Surrogate-model predictions

Al2O3 (space group R-3c), Ta substituting Al and migrating via a Al vacancy with charge -1, corundum
functional: ML-predicted r2SCAN
kinetic barrier to long-range diffusion: 2.74 eV

GaN, Fe(Ga) diffusing via V(Ga) carrying total charge +2, wurtzite
functional: estimated r2SCAN
migration barrier: 2.81 eV

TiC (space group Fm-3m), La hopping via vacancies, rock-salt, on Ti's site, paired with a vacancy of Ti
functional: ML-r2SCAN
kinetic barrier to long-range diffusion: 5.19 eV

Pt (space group Fm-3m), Lu_Pt-V_Pt pair, fcc
functional: ML-r2SCAN
long-range migration barrier: 1.85 eV

SiC, La on C moving with a neighbouring V_C in charge state +3, 4H
functional: estimated r2SCAN
migration energy: 4.77 eV

GeO2, Sr_Ge–V_Ge complex with charge -6, rutile
functional: ML-estimated r2SCAN
migration enthalpy: 2.61 eV

Y2O3, -1 state of P_O + V_O complex, bixbyite
functional: ML-estimated r2SCAN
migration energy: 2.81 eV

silicon, Al interstitial in the 0 charge state
functional: estimated HSE06
activation energy for migration: 1.37 eV